Approximate values from a learned model for materials that may not exist

ML-HSE06 run on La7Rh2Ru2Zr in Cmcm, No. 63 finished: predicted band gap = 0.00 eV
ML-r2SCAN run on S in Cu at 800 K finished: free energy of grain boundary segregation = -0.94 eV
an ML model of a dielectric-dependent hybrid+SOC run on junction between Sr0.5Ca0.5HfO3 and Ba0.5Pb0.5TiO3, coherently strained to (001)-oriented LaScO3 (remark: this method failed a lab check) finished: barrier height for holes going from the first layer to the second layer = -1.33 eV
ML-r2SCAN run on Hf2Ga3 on InAlP2(110) finished: specific interface energy γi = 0.64 J/m²
ML-r2SCAN run on Rh6SiV5 in Immm, No. 71, neutral Rh vacancy, Rh-rich growth conditions finished: E_form = 2.75 eV
ML-r2SCAN run on a-SiO2/(La,Al)Ox/a-HfO2 (La:Al = 75:25 in the interlayer) (remark: a learned potential made the glass; this method failed a lab check; the HfO2 is largely crystalline) finished: threshold voltage shift = -0.507 V
ML-HSE06+D3 run on MoNb2SiTe6 in Pnma, No. 62 finished: predicted band gap = 0.65 eV
ML-HSE06 run on calcium pyrovanadate in C2/m, No. 12, (010) face, from the bulk band edges finished: VBM depth below vacuum = 6.84 eV
ML-HSE06 run on lanthanum indium oxide in Cmcm, No. 63 finished: predicted band gap = 3.58 eV
ML-r²SCAN+rVV10 run on La5SrTe8 in I-4, No. 82 finished: formation energy per atom = -1.91 eV/atom
ML-RPBE run on Al2Bi6CdNi7Te24 in R3m, No. 160, (02-21) face finished: E_ads of CO (RPBE) = -0.62 eV
ML-r2SCAN run on As6IrNb8Pt2Rh in Pbca, No. 61, (100) face finished: r²SCAN adsorption energy of H = -0.70 eV
ML-r2SCAN run on MoNi4 contact to Cd2SeTe(001) finished: specific interface energy γi = 1.07 J/m²
ML-r²SCAN+rVV10 with HSE06 band edges run on monolayer BiOI on Nb2CS2 (remark: this method failed a lab check) finished: n-SBH = 0.89 eV
ML-HSE06+SOC run on junction between Al0.625Ga0.375As0.6875P0.3125 and In0.25Al0.75As0.5625Sb0.4375, coherently strained to (001)-oriented InP (remark: this method failed a lab check) finished: barrier height for holes going from the first layer to the second layer = -0.35 eV
ML-r2SCAN run on Zn3Zr5 in I4/mcm, No. 140, (211) face finished: workfunction = 3.81 eV
ML-r2SCAN run on GaPt3Tl2 in P6/mmm, No. 191 finished: formation energy per atom = -0.32 eV/atom
ML-r2SCAN run on MnP3 in P321, No. 150, (10-11) face finished: surface formation energy = 0.89 J/m²
ML-r2SCAN run on ordered Zr3.5Ti0.5Si1.5Sn5.5O22 in P1, No. 1, (001) face finished: surface formation energy = 1.22 J/m²
ML-HSE06 run on Lu2O5Ti in Cmcm, No. 63, O vacancy (remark: further charges may be stable) finished: acceptor ionization energy (-/0) = 4.44 eV
ML-r2SCAN run on amorphous SiO2/HfO2 with an oxide layer of Sr, at 10.9×10¹⁴ cations/cm² (remark: a learned potential made the glass; this method failed a lab check; the HfO2 is largely crystalline) finished: threshold voltage shift = -1.148 V
ML-r²SCAN+rVV10 with HSE06 band edges run on F-43m BN(110) covered by P4/nmm BiOF(001) finished: barrier height for holes going from the film to the substrate = -1.71 eV
ML-r2SCAN run on B7C5Li6 in P-62m, No. 189 finished: bulk resistivity at room temperature = 11.7 μΩ cm
ML-r2SCAN run on Al2GaO9Pr3 in Pnma, No. 62 finished: direction-averaged phonon thermal conductivity of the isotopically pure crystal at room temperature from the Boltzmann transport equation with r2SCAN = 4.8 W/(m·K)